{"compound": "BaPbF6", "space_group": "R-3", "system": "Al on Pb's site", "method": "ML-DD-RSH-CAM", "remark": "further charges may be stable", "(-/0) defect level above the top of the valence band [eV]": 4.2}
{"compound": "Ru7LiN", "space_group": "Cmc2_1", "method": "ML-r²SCAN", "bulk modulus B_0 [GPa]": 241}